Surrogate-model predictions

[ML-r2SCAN+rVV10] monoclinic Nb₂O₅ (100)/orthorhombic Ca₂SnO₄ (010) interface: work of separation = 1.4 J/m²
[ML-r2SCAN+rVV10] hexagonal Hf (0001)/tetragonal NaMgAs (101) interface (remark: this method failed a lab check: work of separation): work of separation = 1.29 J/m²
[ML-r2SCAN+rVV10] AuCu3-type TmIn₃ (111)/rhombohedral CdCl₂ (0001) interface (remark: this method failed a lab check: work of separation): work of separation = 0.42 J/m²
[ML-r2SCAN+rVV10] cubic BaNbO₃ (110)/tetragonal ZnSnP₂ (101) interface (remark: this method failed a lab check: work of separation): work of separation = 1.21 J/m²
[ML-r2SCAN+rVV10] tetragonal Sn (110)/monoclinic ZrO₂ (110) interface (remark: this method failed a lab check: work of separation): work of separation = 0.73 J/m²
[ML-r2SCAN+rVV10] cubic TiRu (111)/cubic TbHg (111) interface: work of separation = 3.62 J/m²
[ML-r2SCAN+rVV10] hexagonal Tm (0001)/orthorhombic CaTi₂O₄ (001) interface: work of separation = 2.58 J/m²
[ML-r2SCAN+rVV10] Zr(0001) on La2SiO5(−101) (X1 oxyorthosilicate structure) (remark: this method failed a lab check: a work of adhesion's change between two substrates): work of separation = 1.65 J/m²
[ML-r2SCAN+rVV10] marcasite-type CuSe₂ (010)/fcc Cu (100) interface: work of separation = 1.64 J/m²
[ML-r2SCAN+rVV10] L12 Ni₃Si (111)/rhombohedral BiI₃ (011̄2) interface (remark: this method failed a lab check: work of separation): work of separation = 1.22 J/m²
[ML-r2SCAN+rVV10] AgMg(110) on PbWO4(101) (scheelite structure) (remark: this method failed a lab check: a work of adhesion's change between two substrates): work of separation = 0.81 J/m²
[ML-r2SCAN+rVV10] cubic NiMnSb (111)/hexagonal TaSi₂ (0001) interface: work of separation = 3.33 J/m²
[ML-r2SCAN+rVV10] ferroelectric orthorhombic HfO₂ (210)/cubic ZrO₂ (110) interface: work of separation = 2.19 J/m²
[ML-r2SCAN+rVV10] hexagonal AuSn (101̄1)/hexagonal Pd₂Si (101̄0) interface: work of separation = 2.28 J/m²
[ML-r2SCAN+rVV10] L12 VIr₃ (111)/orthorhombic Sr₂Ge (010) interface (remark: this method failed a lab check: work of separation): work of separation = 2.68 J/m²
[ML-r2SCAN+rVV10] Ta (110)/SrSnO₃ (001) stack (remark: this method failed a lab check: a work of adhesion's change between two substrates): work of separation = 4.07 J/m²
[ML-r2SCAN+rVV10] trigonal NiTe₂ (0001)/hexagonal CrSb (101̄0) interface: work of separation = 0.68 J/m²
[ML-r2SCAN+rVV10] Fm-3m Ir(111) on C2/m Pt3Si(11-1): work of separation = 4.38 J/m²
[ML-r2SCAN+rVV10] cubic FeCo (110)/tetragonal Na₂HgO₂ (110) interface (remark: this method failed a lab check: work of separation): work of separation = 2.39 J/m²
[ML-r2SCAN+rVV10] B2 VTc (110)/orthorhombic CrB (010) interface: work of separation = 5.73 J/m²
[ML-r2SCAN+rVV10] Ca (111)/LaB₆ (111) stack (remark: this method has passed no lab check, and failed one on pairs that react): work of separation = 1.63 J/m²
[ML-r2SCAN+rVV10] fcc Ni (100)/cubic SrTe (100) interface (remark: this method failed a lab check: work of separation): work of separation = 1.47 J/m²
[ML-r2SCAN+rVV10] tetragonal WSi₂ (110)/cubic VH₂ (111) interface: work of separation = 2.79 J/m²
[ML-r2SCAN+rVV10] P63/mmc Ti2AlC(0001) on P63/mmc Be(10-10): work of separation = 4.33 J/m²